Machine-learning estimates, not calculations

compound, space group, system, functional, remark, result
monoclinic HfO2, -, complex of N replacing an O atom and a Re atom occupying a Hf site, ML-predicted HSE06, shallow levels aren't counted, transition level above valence band (0/-1) 4.22 eV
Al2O3, C2/m, "Ta migration by the interstitial mechanism, θ-phase, charge +3", surrogate HSE06, -, hopping barrier for long-range diffusion 1.36 eV
4H-SiC, -, interstitial F paired with substitutional I on the Si site at nearest-neighbour distance, surrogate HSE06, -, binding energy with pair and constituents neutral 3.6 eV
monoclinic ZrO2, P21/c, barium atom occupying a zirconium site paired with a Ni_i interstitial, ML-predicted HSE06, -, binding energy associated with Ba_Zr(0) + Ni_i(+2) → Ba_Zr–Ni_i(+2) 0.53 eV
wurtzite GaN, -, Be_i interstitial beside Hf at a Ga site, ML-predicted HSE06, -, Fermi-level-dependent binding energy at the valence band's top -0.89 eV